# Properties predicted by machine learning for real and hypothetical materials (not simulated directly)

We ran ML-r2SCAN shifted to the HSE06 gap on rhombohedral MgZrF6 (R-3, rhombohedral) and found that its ideal PCE at 0.5 μm absorber thickness (direct transitions only) is 0 %.